SrFe4(PO4)4 (P1, no. 1) by ML-r²SCAN+U => spacing between the uppermost valence band and the next one of like spin 0.330 eV
Sr8Cr7O28(SO4) (P1, no. 1) by ML-r²SCAN => spacing between the uppermost valence band and the next one of like spin 0.013 eV
CoZrO4 (P2/c, no. 13) by ML-r²SCAN+U => spacing between the uppermost valence band and the next one of like spin 0.032 eV
PdCo(PO4)F (P-1, no. 2) by ML-r²SCAN+U => spacing between the uppermost valence band and the next one of like spin 0.033 eV